Machine-learning estimates, not calculations

{"compound": "theta-Al2O3", "system": "C at an O site paired with a Cl_i interstitial", "method": "ML-predicted HSE06", "remark": "shallow levels aren't counted", "+4/+3 level, VBM-referenced [eV]": 0.72}